Neural-network predictions for possibly hypothetical materials (not simulated directly).

According to ML-r²SCAN+rVV10, monolayer GaSe supported on VS2 has an ideal work of separation (unrelaxed) of 0.27 J/m².